Machine-learning estimates, not calculations

Task: estimate the surrogate HSE06 result for an interstitial N atom next to a single Zn atom replacing Al in α-Al2O3.
Answer: binding energy (positive if they attract) (Zn_Al(-1) + N_i(+2) → Zn_Al–N_i(+1)) 1.38 eV

Task: estimate the ML-HSE06 result for the Nb_Si-Si_Hf pair in hafnon, HfSiO4 (remark: shallow levels aren't counted).
Answer: thermodynamic charge transition level (+2/+1) from the valence band 0.34 eV

Q: What does ML-predicted r2SCAN give for the O interstitial in the -2 charge state in C (Fd-3m) (diamond-cubic)?
A: The migration barrier is 4.19 eV.

Q: What does ML-estimated HSE06 give for substitutional Zn on the Zr site adjacent to substitutional W on the Hf site in HfZrO4 (Pc) (an ordered alloy)?
A: The Fermi-level-dependent binding energy at mid-gap is 1.08 eV.

Q: What does ML-estimated HSE06 give for the Re_Mo-Y_Mo complex in 2H-MoS2?
A: The pair binding energy (Re_Mo(+1) + Y_Mo(-2) → Re_Mo–Y_Mo(-1)) is 0.97 eV.

Q: What does ML-predicted HSE06 give for interstitial hydrogen paired with a sodium interstitial in monoclinic HfO2?
A: The binding energy (positive if they attract) (H_i(+1) + Na_i(+1) → H_i–Na_i(+2)) is -0.09 eV.

Task: estimate the ML-predicted HSE06 result for the nearest-neighbour configuration of one C atom in place of a host N atom and Mn on the Al sublattice in wurtzite AlN (P63mc).
Answer: binding energy (positive if they attract) (Fermi level at the valence band's top) -0.28 eV

Task: estimate the surrogate HSE06 result for the V_O-Fe_i complex in α-quartz SiO2.
Answer: binding energy (positive if they attract) (v_O(+2) + Fe_i(+2) → v_O–Fe_i(+4)) -2.51 eV

Task: estimate the surrogate HSE06 result for a complex of a bromine atom occupying a sulfur site and tantalum in place of one tungsten atom in 2H-WS2 (P63/mmc).
Answer: binding energy (positive if they attract) (Fermi level at the valence band's top) 0.62 eV

Task: estimate the ML-predicted HSE06 result for Li at an interstitial site adjacent to interstitial Cr in 4H-SiC.
Answer: binding energy with the Fermi level at the valence band's top -0.49 eV

Task: estimate the ML-predicted HSE06 result for a Be_Ge substitution paired with Be replacing a Si atom in zinc-blende SiGe (an ordered alloy).
Answer: association energy for Be_Ge(-2) + Be_Si(-2) + 3 h⁺ → Be_Ge–Be_Si(-1) -0.61 eV

Task: estimate the estimated HSE06 result for substitutional I on the Te sublattice paired with a vacancy on the Te site in zinc-blende CdTe (F-43m) (remark: shallow levels aren't counted).
Answer: +3/+1 thermodynamic level (from VBM) 0.79 eV

Task: estimate the ML-HSE06 result for La on Ti's site next to Sn on Ti's site in rutile TiO2.
Answer: binding energy, neutral complex from neutral partners -0.05 eV

Q: What does ML-HSE06 give for the nearest-neighbour configuration of one F atom in place of a host P atom and the O_P substitutional defect in zinc-blende InP (remark: shallow levels aren't counted)?
A: The energy of the +1/0 transition above the valence band top is 1.18 eV.

Task: estimate the ML-predicted HSE06 result for Mn on Ga's site next to interstitial F in crystalline InGaZnO4, with Ga and Zn ordered in rows.
Answer: binding energy of the 0 complex 0.8 eV

Q: What does ML-predicted HSE06 give for Nb on Ga's site next to interstitial Li in wurtzite GaN (P63mc) (remark: shallow levels aren't counted)?
A: The charge transition level (+2/+1) below the conduction band minimum is 1.07 eV.

Task: estimate the estimated HSE06 result for interstitial F paired with the In-on-Ga substitution at nearest-neighbour distance in beta-Ga2O3.
Answer: binding energy (positive if they attract) (In_Ga(0) + F_i(-1) → In_Ga–F_i(-1)) 0.25 eV

Q: What does ML-predicted HSE06 give for the H interstitial paired with the K_i defect at nearest-neighbour distance in Si-I (remark: shallow levels aren't counted)?
A: The charge transition level (+2/0) below the conduction band minimum is 0.95 eV.

Task: estimate the estimated r2SCAN result for Sb(i) in charge state +3 in MgO (rock-salt).
Answer: migration energy 2.2 eV

Task: estimate the estimated HSE06 result for C on O's site next to Ca on Be's site in wurtzite BeO.
Answer: binding energy in the neutral charge state 1.03 eV

Q: What does ML-predicted HSE06 give for a complex of Ti on the Zr site and interstitial Be in monoclinic ZrO2 (P21/c)?
A: The binding energy (positive if they attract) (Ti_Zr(-2) + Be_i(0) → Ti_Zr–Be_i(-2)) is 0.38 eV.

Q: What does estimated r2SCAN give for Fe on interstitial sites in charge state +1 in orthorhombic Si2N2O?
A: The rate-limiting migration barrier is 0.39 eV.

Task: estimate the ML-HSE06 result for a complex of one B atom in place of a host Si atom and In occupying one Si site at nearest-neighbour separation in beta-Si3N4 (P63/m).
Answer: association energy for B_Si(0) + In_Si(-1) → B_Si–In_Si(-1) 0.52 eV

Task: estimate the estimated r2SCAN result for diffusing Si interstitials, q = +4 in InGaAs2 (P-4m2) (ordered zinc-blende).
Answer: migration barrier 1.44 eV

Q: What does ML-predicted HSE06 give for one Fe atom in an interstitial position and substitutional Se on the O site side by side in bixbyite Y2O3 (remark: shallow levels aren't counted)?
A: The 0/-1 charge-state transition energy above the VBM is 5.41 eV.

Q: What does ML-predicted HSE06 give for Cl at an interstitial site with Sn at a site normally held by Ca as its nearest neighbour in fluorite CaF2 (remark: shallow levels aren't counted)?
A: The -1/-3 charge-state transition energy above the VBM is 8.78 eV.

Q: What does ML-HSE06 give for iodine on the arsenic site next to an In_Ga substitution in zinc-blende GaAs (F-43m)?
A: The binding energy (positive if they attract) (between neutral defects) is 0.17 eV.

Task: estimate the ML-predicted r2SCAN result for interstitial Fe diffusion in WSe2 (P63/mmc) (bulk 2H, charge +1).
Answer: migration barrier 0.86 eV

Task: estimate the ML-predicted HSE06 result for Ni_int in charge state +2 in tetragonal SrTiO3.
Answer: migration barrier 1.86 eV

Task: estimate the estimated HSE06 result for Ta migration by the interstitial mechanism in Sc2O3 (Ia-3) (bixbyite, charge +3).
Answer: hopping barrier for long-range diffusion 2.35 eV

Task: estimate the ML-predicted r2SCAN result for Mg hopping via vacancies in Ta (Im-3m) (bcc, on Ta's site, paired with a vacancy of Ta).
Answer: long-range migration barrier 0.8 eV

Task: estimate the ML-predicted HSE06 result for a Zn_Ga substitution beside carbon replacing a phosphorus atom in zinc-blende GaP (F-43m) (remark: shallow levels aren't counted).
Answer: -1/-2 level, VBM-referenced 0.34 eV